Estimates, from a fitted model

Table. ML-estimated band gap energy [eV].
MgSbTe3: 0.79
Ba3Sn0.21Bi2.79Se8: 0.88
Ca3Si6Mo2N6O10: 3.05
SrSe0.8Te0.2 (space group Fm-3m, No. 225): 3.65
Tl2ZnSn0.17Ge0.83S4 (space group I-4, No. 82): 2.36
Sr3AgReO6: 0.78
aluminum gallium oxide (Al1.9Ga0.1O3): 8.28
Na0.12K0.88AsSe2: 1.90
gallium aluminum selenide (Ga0.7Al0.3Se): 2.26
Y5BrO10: 3.56
ZnS0.95Se0.05: 3.50
Al0.991Se0.999B0.01: 2.36
Sn0.85Ca0.15S: 1.21
Na4MgHf1.3Zr0.7Se6: 1.69
Mg2NiTeO6: 3.55
cerium thallium sulfide (CeTlS2): 1.89
K3V2AsSe11 (space group Cc, No. 9): 1.27
SrO0.9Cl0.1 (space group Fm-3m, No. 225): 5.63
GaAs0.75Bi0.25: 0.47
cesium lead tin iodide (CsPb0.91Sn0.09I3): 1.64
ZnSb2I2F22: 4.77
TmHO2: 5.66
Tl11Sb3Se3S6: 1.18
Rb2SnBr5.4I0.6: 2.23
cesium zinc indium telluride (CsZnInTe3): 1.86
MgAlGaTeS3: 3.22
Ga5C3N (space group P6_3/mmc, No. 194): 1.60
Ge0.9Si0.1O2: 5.14
Cd2GeS4: 2.67
VSe1.2635S0.0665: 0.57
Sb2TeOs0.9Ru0.1: 0.11
Zr7Tl10S12N20: 1.95